Machine-learning estimates, not calculations

{"formula": "4H-silicon carbide", "case": "F interstitial neighboring a Cu interstitial", "xc": "ML-estimated HSE", "remark": "shallow levels aren't counted", "E(2-/0) - E_VBM [eV]": 3.13}
{"formula": "baddeleyite-type hafnium oxide", "case": "Zr on the Hf site neighboring an O-on-Hf antisite defect", "xc": "surrogate HSE", "remark": "shallow levels aren't counted", "E(4-/3-) - E_VBM [eV]": 4.47}